Machine-learning estimates, not calculations

* elemental silicon, Cu–Mn defect pair (Cuᵢ–Mnᵢ): ML-estimated HSE binding energy (positive if they attract) (between neutral defects) 0.87 eV
* gallium mononitride, Fe–Li defect pair (Feᵢ–Liᵢ): estimated HSE binding energy (positive if they attract) (Fe_i(+1) + Li_i(+1) → Fe_i–Li_i(+2)) -0.29 eV
* gallium monoarsenide, S–Y defect pair (S(As)–Y(Ga)): ML-predicted HSE binding energy (positive if they attract) (Fermi level at the conduction band's bottom) 0.33 eV
* tetragonal strontium titanium trioxide (I4/mcm), In–Y defect pair (In(Ti)–Y(Ti)): ML-predicted HSE binding energy (positive if they attract) (In_Ti(-1) + Y_Ti(-1) → In_Ti–Y_Ti(-2)) -0.23 eV